Pm-3m BaMoO3(100) on a P4/nmm LaCuOS(001) substrate; ML-r2SCAN+rVV10; interfacial dipole energy: -0.6 eV
rubidium silver cadmium bromide RbAgCdBr4 (space group P2_1/m, monoclinic); ML-r2SCAN; non-SOC r2SCAN band gap: 2.7 eV
P4_2/mnm CrO2(100) on a Pnma YScO3(001) substrate; ML-r2SCAN+rVV10 with HSE06 band edges (remark: this method failed a lab check); EF − Ev at the interface: 2.0 eV
NaCa(SO4)F (space group C2/c); ML-r2SCAN; Poisson ratio: 0.30
strontium scandium arsenide SrScAs (space group I4_1md, tetragonal); ML-r2SCAN; plasma frequency along the direction where it is lowest: 1.0 eV
Pb2UO2(AsO4)2 (space group P-1, triclinic), V_U^{×} center, U-rich; ML-r2SCAN; defect formation energy without geometry optimisation: 20 eV
Ca4GeSbO (space group I4mm, tetragonal); ML-r2SCAN+rVV10; specific heat capacity at constant volume cV (T = 298 K): 0.43 J g⁻¹ K⁻¹
Al4Ag6Ge7B21N2 (space group Fm-3m, cubic); ML-r2SCAN; Young's modulus of elasticity: 216 GPa